Ag2Cu3Cl8 (No. 220) / ML-r2SCAN and HSE06 / electronic dielectric constant: 3.96
TmAlW2N6 (No. 15) / ML-r2SCAN meta-GGA / electronic dielectric constant: 6.43
Bi2ThO5 (No. 63) / ML-r2SCAN meta-GGA / r2SCAN electronic dielectric constant: 5.26
Ca8Co4Te3WS6O18 (No. 1) / ML-r2SCAN+U and HSE06 / electronic dielectric constant: 4.33
Rb3B3O4(OH)4·2H2O (No. 36) / ML-HSE06 hybrid DFT / electronic dielectric constant: 2.26
ordered Cs0.5K0.5TaO3 (No. 160) / ML-r2SCAN meta-GGA / r2SCAN electronic dielectric constant: 4.67
Ca(OTf)2 (No. 148) / ML-r2SCAN and r2SCAN+rVV10 / electronic dielectric constant: 2.08
Cu2BiTaO6 (No. 148) / ML-HSE06 hybrid DFT / electronic dielectric constant: 5.87